Surrogate-model predictions

| formula | method | remark | ideal work of separation (W_sep) [J/m²] |
|---|---|---|---|
| hexagonal AlB2(10-12) on tetragonal Ni3P(110) | surrogate r²SCAN+rVV10 | - | 2.77 |
| P4/mmm MnPt(101) on R-3c GaF3(0001) | surrogate r²SCAN+rVV10 | this method failed a lab check: work of separation | 1.21 |
| F-43m AlP(110) on Pbcn CaNb2O6(010) | surrogate r²SCAN+rVV10 | - | 1.36 |
| P-3m1 PdTe2(0001) on Cmcm YSi(001) | surrogate r²SCAN+rVV10 | - | 1.38 |
| rhombohedral LaCuO3(10-14) on rhombohedral Bi(01-12) | surrogate r²SCAN+rVV10 | - | 1.17 |
| tetragonal Co2B(110) on hexagonal Pd2Si(10-10) | surrogate r²SCAN+rVV10 | - | 4.2 |
| I4/mmm Ba2ZrO4(001) on P63mc InN(11-20) | surrogate r²SCAN+rVV10 | - | 1.72 |
| cubic CoSi2(111) on tetragonal MnPd(110) | surrogate r²SCAN+rVV10 | - | 3.21 |
| tetragonal HfO2(101) on rhombohedral BaNiF6(11-20) | surrogate r²SCAN+rVV10 | - | 0.74 |
| half-Heusler ZrCoBi(110) on orthorhombic SnS(100) | surrogate r²SCAN+rVV10 | - | 1.09 |
| fcc Pb(110) on tetragonal TlAlF4(001) | surrogate r²SCAN+rVV10 | this method failed a lab check: work of separation | 0.33 |
| tetragonal Ti3Ge(101) on orthorhombic Ta3N5(001) | surrogate r²SCAN+rVV10 | this method failed a lab check: work of separation | 3.4 |